La3Pd2Co9 (Immm, #71), neutral Pd monovacancy (V(Pd)), Pd-rich
functional: ML-DFT (r2SCAN)
formation energy: 1.51 eV

Ca2Y3TeSe4 (C2/m)
functional: ML-DFT (r2SCAN)
shear modulus: 37.6 GPa

Cs2Na6RuC2O10 (C2/m, #12)
functional: ML-DFT (r2SCAN)
hole mass: 25.5 m_e

Fr3RhH6 (Fm-3m, #225), Fr monovacancy (V(Fr))
functional: ML-hybrid DFT (HSE06)
remark: further charges may be stable
transition level above valence band (+1/0): 0.84 eV

InN (210) surface (Fm-3m, #225), from the bulk band edges
functional: ML-DFT (r2SCAN)
ionization potential: 5.09 eV

TlYS2 (21-37) surface (R-3m, #166)
functional: an ML model of the study of adsorption in HSE06 (starting from r2SCAN's structures)
adsorption energy of OH by HSE06: 0.63 eV

SnTa2O6 (10-17) surface (R-3m, #166)
functional: ML-DFT (r2SCAN)
ionization potential: 6.26 eV

TiGaSi (Cmcm), (041) surface
functional: ML-DFT (r2SCAN)
work function: 4.20 eV

YSc5Sb7Se20S7 (I4mm, #107)
functional: ML-r2SCAN+rVV10
plasma frequency: 1.65 eV

trirutile Fe2TeO6 (100) surface
functional: ML-r2SCAN+U
ionization potential: 7.88 eV

Sr2VN3 (C2/c, #15), Mo substitutional on vanadium (Mo(V))
functional: ML-r2SCAN with HSE06 band edges
remark: further charges may be stable
transition level above valence band (+1/0): 2.31 eV

Al0.75Ga0.25As0.3125P0.6875/Al0.5625Ga0.4375As on GaP0.875Sb0.125(110)
functional: ML-HSE06+SOC
remark: this method failed a lab check
electron barrier from the first layer into the second: 0.09 eV

interface between TiPt8 and BP(001)
functional: ML-r2SCAN with HSE06 band edges
remark: this method failed a lab check
electron barrier: 1.26 eV

amorphous Si15.5Y13.7La7.7O63.1
functional: ML-DFT (r2SCAN)
remark: a learned potential made the glass
formation energy: -3.46 eV/atom

Cd5OS4 (I-4m2, #119), Br substitutional on S (Br(S)), in the growth that favours it most
functional: ML-r2SCAN with HSE06 band edges
remark: further charges may be stable
formation energy with Fermi level in mid gap: -0.76 eV

MgNi17Sn3SbAs (110) surface (P4/mmm, #123)
functional: ML-r2SCAN+rVV10
work function: 4.34 eV